Surrogate-model predictions

rhombohedral perovskite lanthanum aluminium oxide, (Na_La–V_La) defect complex by ML-predicted hybrid DFT (HSE06) (remark: shallow levels aren't counted) => transition level above valence band (0/-1) 0.54 eV
monoclinic hafnium(IV) oxide [No. 14], (Se_O–Zr_Hf) defect complex by estimated hybrid DFT (HSE06) (remark: shallow levels aren't counted) => transition level above valence band (+4/+2) 1.15 eV
4H-carborundum, (F_C–S_C) defect complex by surrogate hybrid DFT (HSE06) (remark: shallow levels aren't counted) => transition level above valence band (0/-1) 3.08 eV
h-BN [P63/mmc], Mg on B's site next to interstitial Na by ML-predicted hybrid DFT (HSE06) (remark: shallow levels aren't counted) => transition level above valence band (+1/0) 1.05 eV
zinc-blende GaAs [F-43m], vacancy of Ga next to interstitial Na by estimated hybrid DFT (HSE06) (remark: shallow levels aren't counted) => transition level above valence band (-1/-2) 0.15 eV
rutile germanium(IV) oxide, (As_Ge–W_Ge) defect complex by ML-hybrid DFT (HSE06) (remark: shallow levels aren't counted) => transition level above valence band (+2/+1) 2.62 eV
alpha-quartz SiO2 [P3221], Zr on Si's site next to interstitial Be by ML-estimated hybrid DFT (HSE06) (remark: shallow levels aren't counted) => transition level above valence band (+1/0) 4.85 eV
diamond cubic Si [Fd-3m], interstitial Co next to interstitial Na by ML-predicted hybrid DFT (HSE06) (remark: shallow levels aren't counted) => transition level above valence band (+2/+1) 0.71 eV
β-gallium sesquioxide [No. 12], C at the Ga position next to a vanadium interstitial by ML-estimated hybrid DFT (HSE06) (remark: shallow levels aren't counted) => transition level above valence band (+1/0) 4 eV
sinoite (disilicon dinitride oxide), (N_O–Na_Si) defect complex by ML-hybrid DFT (HSE06) (remark: shallow levels aren't counted) => transition level above valence band (+3/+2) 0.29 eV
zincblende gallium monophosphide [No. 216], (Na_Ga–O_P) defect complex by estimated hybrid DFT (HSE06) (remark: shallow levels aren't counted) => transition level above valence band (0/-1) 0.24 eV
cubic diamond (carbon), (V_C–Cu_i) defect complex by ML-hybrid DFT (HSE06) (remark: shallow levels aren't counted) => transition level above valence band (0/-1) 2.45 eV